These calculated values have been blurred a little, so none is exact

crystalline InGaZnO4, with Ga and Zn ordered in rows, Sn on In's site next to interstitial O / approximate HSE06 / binding energy (attraction positive) for Sn_In(+1) + O_i(0) → Sn_In–O_i(+1): 0.06 eV
monoclinic ZrO2, Ta at a Zr site beside Mg substituting for Zr / approximate HSE06 / position of the -1/-2 level above the VBM: 4.48 eV
4H-carborundum, defect pair of a substitutional vanadium impurity at the Si site and a substitutional As impurity at the Si site / approximate hybrid DFT (HSE06) / binding energy (positive if they attract) (Fermi level at mid-gap): 0.2 eV
beta-Si3N4 in P63/m, H_i-H_i complex / approximate HSE06 / pair binding energy (H_i(+1) + H_i(+1) → H_i–H_i(+2)): -0.7 eV
wurtzite BeO in P63mc, V_O-V_O pair / approximate HSE06 / ε(-1/-2) − E_V: 8.41 eV
zinc-blende InP in F-43m, nearest-neighbor pair of a missing indium atom and sulfur replacing a phosphorus atom / approximate HSE06 (remark: S_P–v_In(+4) can rearrange into a lower defect; the host may rearrange around S_P–v_In(+4); S_P–v_In(+1) can rearrange into a lower defect; S_P–v_In can rearrange into a lower defect; at or just beyond a band edge in HSE06) / +4/+1 level relative to the VBM: 0.11 eV
α-GaN, Li on Ga's site next to interstitial Li / approximate HSE06 / ε(+1/0) measured down from the conduction band edge: 3.01 eV
Hf0.5Zr0.5O2 in hafnia's polar orthorhombic form, with Hf and Zr in alternate (001) planes, Y on Zr's site next to a vacancy of O / approximate HSE06 / transition level below conduction band (-1/-3): 0.56 eV
hexagonal La2O3, Al_La-N_O complex / approximate HSE06 (remark: the host may rearrange around Al_La–N_O(+7); Al_La–N_O(+7) may not be converged; the host may rearrange around N_O(+7); N_O(+7) may not be converged) / binding energy with the Fermi level at the host's own trapped hole's level: 1.5 eV
quartz (SiO2) in P3221, nearest-neighbor pair of a Ga atom occupying a Si site and C at a Si site / approximate HSE06 / energy lowering upon pairing, C_Si(0) + Ga_Si(0) → C_Si–Ga_Si(0): 1.09 eV
θ-Al2O3, nearest-neighbor pair of silicon in place of one aluminum atom and a magnesium atom occupying an aluminum site / approximate HSE06 / binding energy with pair and constituents neutral: 6.48 eV
HfSiO4 in I41/amd, Au migration by the interstitial mechanism, zircon-type, charge -1 / approximate HSE06 / migration barrier (along [0 0 1]): 0.6 eV
CaF2, Zr atom at an interstitial site in charge state +2, fluorite-type, unpaired electrons: 2 / approximate r2SCAN (remark: r2SCAN's barrier changed by -0.58 eV from the smaller supercell to the larger, so it may not be converged in the cell's size; The lowest form's or the saddle's largest moves, in the smaller cell and then in HSE06, add up to over 0.8 Å, so HSE06's value is less sure) / migration barrier (in all three dimensions): 3.23 eV
monoclinic HfO2, substitutional Ta on the Hf site adjacent to a single Al atom replacing Hf / approximate HSE06 / binding energy (positive if they attract) (Fermi level at the conduction band's bottom): 0.12 eV
LiTaO3 in R3c, interstitial Na diffusion, rhombohedral, charge +1 / approximate HSE06 / migration energy (in all three dimensions): 2.49 eV
2H-MoS2, selenium substituting for sulfur paired with a V_Mo vacancy / approximate HSE06 / energy gain upon Se_S(0) + v_Mo(0) → Se_S–v_Mo(0): 0.26 eV
zinc-blende GaAs, Cu on Ga's site next to O on As's site / approximate HSE06 / binding energy (attraction positive) for Cu_Ga(-2) + O_As(+1) → Cu_Ga–O_As(-1): 1.63 eV
Y2O3 in Ia-3, migration of interstitial Zn, bixbyite, charge +2 / approximate r2SCAN / hopping barrier for long-range diffusion (in all three dimensions): 0.53 eV
wurtzite AlN in P63mc, substitutional S on the N sublattice paired with a Ti_Al substitution / approximate HSE06 / ε(+2/+1) − E_V: 2.61 eV
rutile (TiO2), Mg at a site normally held by Ti and F substituting for O side by side / approximate HSE06 (remark: sensitive to the host's soft mode; the host may rearrange around F_O–Mg_Ti(+1)) / fixed-charge binding energy (q = +1): -0.07 eV
β-Ga2O3 in C2/m, Si on the Ga sublattice with the Ge_Ga substitutional defect as its nearest neighbour / approximate HSE06 (remark: at or just beyond a band edge in HSE06) / +2/0 level, VBM-referenced: 4.08 eV
SiGe, Ca on interstitial sites carrying total charge +2, ordered zinc-blende / approximate HSE06 / kinetic barrier to long-range diffusion (in all three dimensions): 1.42 eV
2H-WS2 in P63/mmc, vacant S site and the Cl-on-S substitution side by side / approximate HSE06 / energy of the 0/-1 transition below the conduction band bottom: 0.44 eV
cubic BN, C atom occupying a B site next to an extra, interstitial H atom / approximate HSE06 / E_B (neutral): 4.12 eV
zinc-blende ZnTe, first-neighbour pair formed by the H interstitial and the P-on-Te substitution / approximate HSE06 / binding energy (positive if they attract) (between neutral defects): 2.76 eV
GeO2, interstitial P carrying total charge +5, α-quartz / approximate r2SCAN / migration enthalpy (along [0 0 1]): 2.08 eV
Si2N2O in Cmc21, carbon in place of one nitrogen atom paired with an oxygen vacancy / approximate HSE06 / binding energy of the +1 complex: 1.03 eV
Si-I, Bi on the Si sublattice adjacent to Au at a site normally held by Si / approximate HSE06 (remark: at or just beyond a band edge in HSE06) / transition level above valence band (+2/+1): 0.32 eV
zircon, ZrSiO4, N on interstitial sites, q = -3 / approximate r2SCAN / kinetic barrier to long-range diffusion (in all three dimensions): 2.05 eV
SnO in P4/nmm, migration of interstitial aluminum, tetragonal, charge +3 / approximate r2SCAN (remark: The lowest form's or the saddle's largest moves, in the smaller cell and then in HSE06, add up to over 0.8 Å, so HSE06's value is less sure) / long-range migration barrier (within the (0 0 1) plane): 1.73 eV